# Neural-network predictions for known or invented materials

formula	symmetry	theory	in-plane (ab) hole effective mass [m₀]
rhombohedral Gd3CdB3PdO11	R3, No. 146	ML-r2SCAN	9.7
tetragonal MgCdI2Br2	P-4, No. 81	ML-r2SCAN+U+rVV10	2.03
rhombohedral Na3La3TeS8	R-3m, No. 166	ML-r2SCAN	1.53
tetragonal Y2AgCuO2S2	P-4m2, No. 115	ML-r2SCAN	0.84
HoSnSbO6	P-31c	ML-r2SCAN+U	7.6
trigonal Cs3Sc7S12	P31m, No. 157	ML-r2SCAN+rVV10	0.88
rhombohedral As2Te2O	R-3m, No. 166	ML-r2SCAN+rVV10	0.38
tetragonal AlGeMoO6	P4_2nm, No. 102	ML-r2SCAN+U	3.9
rhombohedral Cd2CrTe3O8	R-3, No. 148	ML-r2SCAN+U	11.1
rhombohedral ordered Zn0.2Cd0.8Te	R3m, No. 160	ML-r2SCAN+rVV10	0.53
trigonal BeZnO2	P3_121, No. 152	ML-r2SCAN	3.6
tetragonal Rb4Ba2I4Br3Cl	I4/mmm, No. 139	ML-r2SCAN+rVV10	2.58
tetragonal Ra2Tb2Sr2Ti2O11	P4/mmm, No. 123	ML-r2SCAN	1.54
rhombohedral lanthanum orthoborate (LaBO3)	R-3c, No. 167	ML-r2SCAN	1.71
rhombohedral B7Te10	R32, No. 155	ML-r2SCAN+rVV10	2.74
trigonal KZnIO6	P312, No. 149	ML-r2SCAN	11.3
hexagonal La3AgSiSe7	P6_3, No. 173	ML-r2SCAN	1.04
LaGaN2	P3121	ML-r2SCAN	2.76
tetragonal CaZn4F10	I4/mmm, No. 139	ML-r2SCAN	2.91
Cs2ReI5Br	I4mm	ML-r2SCAN+rVV10	1.15
rhombohedral CsAtBr2	R-3m, No. 166	ML-r2SCAN+rVV10	2.26
Rb5NaAs2	P63/mmc	ML-r2SCAN+rVV10	3.3
Rb2LiRhCl6	P-3m1	ML-r2SCAN+rVV10	4.2
hexagonal Sr3NbF3	P6_3/m, No. 176	ML-r2SCAN	7.5